Rough figures, taken from calculations and perturbed at random.

[approximate DFT-r2SCAN] The dopant segregation energy (interface minus Ge bulk) for interstitial Li at the Ge/Si(111) interface (incorporated dose: 1.95x10^14 at/cm2) is -0.10 eV.
The table lists the approximate DFT-HSE06 binding energy Eb (Fermi energy at the valence band edge, > 0 is attractive) for Cl on O's site next to Li on Zn's site in wurtzite ZnO (P63mc) (remark: a level of Li_Zn(0) may be missing; Li_Zn probably holds its hole too weakly here) as 0.7 eV.
If approximate PBE0 is used for the complex formed by yttrium at the zirconium position and lanthanum at the hafnium position (Y_Zr–La_Hf) in HfZrO4 (hafnium zirconate) (Pc, ordered alloy phase) (remark: the host may rearrange around La_Hf–Y_Zr(+2); the host may rearrange around La_Hf–Y_Zr(+1)), the resulting (2+/+) charge transition level above the VBM is about 0.6 eV.
Density functional theory with approximate r2SCAN (VASP, relaxed) puts the change in electron Schottky barrier height for B for Si in plane 3 (site 2, with 4 Si as neighbours) at a contact of amorphous Ti0.50Si0.50 on Si, sample 26 at 0.3 eV.
The table lists the approximate r2SCAN+rVV10 with HSE06 band edges valence band lineup (La2O3 measured from MgTe2) for cubic MgTe2 (110) covered by trigonal La2O3 (0001) as -1.8 eV.
If approximate HSE06 + SOC is used for Al0.5Ga0.5Sb/Al0.375Ga0.625Sb on GaSb(001), the resulting conduction band lineup (Al0.375Ga0.625Sb measured from Al0.5Ga0.5Sb) is about 0.23 eV.
Result for Pnma CaZrO3(001) on I-42d CuInSe2(110), approximate r2SCAN+rVV10 with HSE06 band edges level, conduction band lineup (CaZrO3 measured from CuInSe2): 2.6 eV.
With the approximate DFT-HSE06 functional, the (+/0) charge transition level above the VBM for the complex formed by fluorine at the oxygen position and aluminum at the titanium position (F_O–Al_Ti) in rutile (titania) (remark: sensitive to the host's soft mode) works out to 0.68 eV.
Going by approximate DFT-HSE06, the E_rel of the interface interstitial vs. the main interface site for interstitial F at the Ge/Si(001) interface (incorporated dose: 1.69x10^14 at/cm2) should be about 0.02 eV.
Going by approximate HSE06 + SOC, the conduction band lineup (In0.125Al0.875As0.375Sb0.625 measured from AlSb) for the AlSb/In0.125Al0.875As0.375Sb0.625 interface (substrate: InAs(110)) should be 0.1 eV.
Density functional theory with approximate r2SCAN+rVV10 puts the work of separation for I4/mmm MoSi2(001) on Pnma NdBO3(101) (remark: this method failed a lab check: work of separation) at 0.40 J/m^2.
With approximate DFT-r2SCAN, the segregation energy per defect for a Σ17(530) copper grain boundary with oxygen segregated to interstitial site 1 is about -1.2 eV.
